The numbers that follow are not calculations or measurements: all are machine-learned estimates of what the specified method would give. Some random noise has been added.

Next is an overlayer of Ru(0001) on tetragonal zirconia-type HfO₂(001) with a sheet density of 1.0e15 fluorine atoms per cm² at the buried interface (remark: not checked against measurements), where ML-estimated r2SCAN puts the relaxed separation work at 1.2 J m-2.
Going by ML-estimated HSE06, the binding energy of the complex (neutral pair from neutral constituents, positive if bound) for a vacancy of Ge next to Bi on Si's site in zinc-blende SiGe (F-43m, an ordered alloy) should be about 1.9 eV.
Result for a complex of the vanadium interstitial and the B self-interstitial in h-BN (P6₃/mmc, No. 194), ML-estimated HSE06 level, complex binding energy (isolated defects minus complex) for neutral pair from neutral constituents: about 2.85 eV.
Evaluating the association energy (neutral pair from neutral constituents, > 0 is attractive) for Cl on Ge's site next to Si on Ge's site in diamond-cubic Ge (Fd-3m) with ML-estimated HSE06 gives about 0.4 eV.
The table lists the ML-estimated r2SCAN relaxed work of separation for CdF₂(111) covered first with oxygen at a coverage of 0.17 ML and then with Ag(001) (remark: not checked against measurements) as about 0.8 J m-2.
With exchange and correlation described by ML-estimated HSE06, the cumulative binding energy for a vacancy whose nearest neighbours include three Se and one B in Si (silicon) (remark: all defects neutral) is 9.1 eV.
